Formula, Theory, Remark, Estimated E_gap (incl. tail states) [eV]
Al-Y-Ta-O glass (cation ratio Al:Y:Ta = 67:21:12), ML-r2SCAN, a learned potential made the glass, 4.1